Surrogate-model predictions

Within ML-HSE06, Sn_Hf–Hᵢ in monoclinic HfO₂ (P2₁/c) is found to have a binding energy (positive if they attract) (Fermi level at the host's own trapped hole's level) of 0.05 eV.